Estimates, from a fitted model

For each compound: ML-estimated band gap [electronvolts]; ML-estimated formation enthalpy [eV/atom]; ML-estimated Debye temperature Θ_D [K]; ML-estimated Young's modulus [gigapascals]
Rb0.01Cs0.99YCdSe3 = 2.6, -1.6, 170, 37.9
LiGe1.8Sn0.2N3 = 3.5, -0.48, 600, 197
AgBiZr2Se6 = 0.9, -1.0, 200, 53
potassium metagermanate = 4.8, -2.1, 330, 54
CaZrO0.4S2.6 = 2.4, -2.2, 350, 97
K0.1Rb0.9LiMoO4 [P21/c] = 4.4, -2.3, 260, 32.2
GeTe0.2Se0.8 [R3m] = 0.73, -0.26, 220, 47.9
Lu0.93Nd0.07VO4 [I41/amd] = 3.7, -3.2, 410, 143
Sb2Se2.66S0.34 = 1.2, -0.25, 180, 35.6
IrBiO3 = 1.0, -1.0, 320, 170
Nb2Rb3ClSe11 [Cc] = 1.5, -0.9, 160, 23.7
Ba2Te0.2Se0.8O = 3.0, -2.6, 190, 56
YZn0.97Mg0.03PTe = 1.0, -1.1, 270, 81
Cu2Er2SiO7 = 2.7, -2.8, 440, 176
ordered Te0.5S1.5Mo = 1.6, -0.80, 280, 90
Ga1.62Sn0.38O3 [C2/m] = 4.4, -2.2, 520, 195
Pd0.99Ba0.01Se2 = 0.58, -0.29, 200, 54
ScAg0.9Cu0.1P2Se6 [P-31c] = 1.5, -0.63, 190, 40.1
MgGeP2 = 2.1, -0.41, 400, 87
SnZn4Se4S2 = 2.1, -0.76, 250, 61
TiS1.85Se0.15 = 0.50, -1.4, 330, 69
Be0.2Zn0.8O = 3.9, -2.1, 490, 147
Sr2CdO2Mn2Se2 [I4/mmm] = 1.7, -1.9, 240, 85
TiPr4Se4O4 [C2/m] = 0.39, -2.9, 270, 95
SnH5CI2.01Br0.99N2 = 1.8, -0.33, 150, 13.8
Fe2As2H2Pb0.97Mn0.03O10 = 2.0, -1.5, 400, 109
KHS2O6Cl2 = 6.9, -1.4, 220, 16.2
SnCdEuSe4 = 1.9, -1.1, 180, 42.5
CoC2N2 = 3.4, 0.31, 330, 52
Bi2Te0.68S2.32 = 0.42, -0.28, 190, 48.0
Co2Ti0.04Si0.96O4 = 3.6, -2.1, 550, 163
Zn3LaSe7 = 1.8, -1.0, 230, 58